# Surrogate-model predictions for known or invented materials (not calculations)

Within ML-DFT-r2SCAN, Lu2O5Sn in I4/m, No. 87 is found to have an average LTC at room temperature excluding isotope scattering, from r2SCAN Boltzmann transport calculations of 6.4 W/mK. Within ML-r2SCAN+rVV10, Bi4Rb2S4Te3 in P-1, No. 2 is found to have an average LTC at room temperature excluding isotope scattering, from r2SCAN Boltzmann transport calculations of 0.66 W/mK. Within ML-r2SCAN+U, Ca2Ni3O8 in P2_12_12_1, No. 19 (T/K = 300) is found to have a monoisotopic lattice thermal conductivity of 11.6 W/mK. Within ML-DFT-r2SCAN, double perovskite Ba2ErO6Sb (T/K = 300) is found to have a monoisotopic lattice thermal conductivity of 5.4 W/mK. Ac2O2Se in Pnma, No. 62 (temperature: 300) was studied in ML-DFT-r2SCAN, where its average LTC at room temperature excluding isotope scattering, from r2SCAN Boltzmann transport calculations equals 3.4 W/mK. Within ML-r2SCAN+rVV10, In2PTe4 in I4/m, No. 87 (temperature: 300) is found to have an average LTC at room temperature excluding isotope scattering, from r2SCAN Boltzmann transport calculations of 1.67 W/mK. C4PdSi3 in P31m, No. 157 (temperature: 300) was studied in ML-DFT-r2SCAN, where its average LTC at room temperature excluding isotope scattering, from r2SCAN Boltzmann transport calculations equals 104 W/mK. Within ML-DFT-r2SCAN, CuAu2F8 in P4/mcc (at 300 K) is found to have a monoisotopic lattice thermal conductivity of 1.58 W/mK.